Machine-learned estimates follow: all values approximate what the named method would give, and none is a calculation or measurement. Some random noise has been added.

System: F on Ge's site next to interstitial Ag in diamond-cubic Ge (Fd-3m); functional: ML-hybrid DFT (HSE06); complex binding energy (neutral pair from neutral constituents, positive means attraction): about 2.2 eV.
For interstitial boron complexed with interstitial nickel in zinc-blende Si$_{0.5}$Ge$_{0.5}$ (No. 216, alloy with ordered site occupancy), the E$_{b}$ for neutral defects (positive = bound) at the ML-hybrid DFT (HSE06) level of theory is about 1.1 eV.
Within ML-hybrid DFT (HSE06), the pair binding energy (neutral defects, positive if bound) for a vacancy of Ge next to Cu on Ge's site in zinc-blende SiGe (F-43m, an ordered alloy) comes to about 1.38 eV.
The ML-hybrid DFT (HSE06) number for the binding energy Eb (positive = bound) for neutral defects of a rhenium dopant on a germanium site next to interstitial manganese in zincblende Si0.5Ge0.5 (long-range-ordered alloy) is 1.83 eV.
The trapping energy (energy released when the neutral cluster binds one more neutral interstitial) that ML-hybrid DFT (HSE06) assigns to a monovacancy with one Se substituted in its first shell in diamond-cubic Ge (Fd-3m) after capturing manganese at an interstitial site is about 3.6 eV.
As for the vacancy-dopant cluster PV in diamond-cubic Ge (Fd-3m) with niobium at an interstitial site attached (remark: all defects neutral), the stepwise interstitial binding energy with ML-hybrid DFT (HSE06) comes out at 3.38 eV.
